Predictions of a model fitted to DFT for materials that may not exist (not calculations).

With ML-r2SCAN+rVV10, we obtain for amorphous Al26.4B13.6O60 (remark: a learned potential made the glass) an energy of formation from the elements of -2.97 eV atom⁻¹.
With ML-r2SCAN+rVV10, we obtain for amorphous Hf13.7Zr13.7Al3.3Ta2.7O66.6 (remark: a learned potential made the glass) an energy of formation from the elements of -3.59 eV atom⁻¹.
With ML-r2SCAN+rVV10, we obtain for amorphous titanium-gallium-arsenic-selenium (18 at.% Ti, 9 at.% Ga, 53 at.% As and 20 at.% Se) (remark: a learned potential made the glass) an energy of formation from the elements of -0.41 eV atom⁻¹.
Calculations on amorphous iron-cobalt-yttrium-phosphorus (67 at.% Fe, 16 at.% Co, 4 at.% Y and 13 at.% P) with ML-r²SCAN (remark: a learned potential made the glass) yield an energy of formation from the elements of -0.09 eV atom⁻¹.
Calculations on amorphous Hf21.7Si10Ti1.7O66.7 with ML-r2SCAN+rVV10 (remark: a learned potential made the glass) yield an energy of formation from the elements of -3.45 eV atom⁻¹.
With ML-r2SCAN+rVV10, we obtain for amorphous Si54Y33Al13 oxide (remark: a learned potential made the glass) an energy of formation from the elements of -3.30 eV atom⁻¹.
With ML-r²SCAN, we obtain for amorphous calcium-scandium (52 at.% Ca and 48 at.% Sc) (remark: a learned potential made the glass) an energy of formation from the elements of 0.15 eV atom⁻¹.
Calculations on amorphous cobalt-zirconium-silicon (63 at.% Co, 12 at.% Zr and 25 at.% Si) with ML-r²SCAN (remark: a learned potential made the glass) yield an energy of formation from the elements of -0.25 eV atom⁻¹.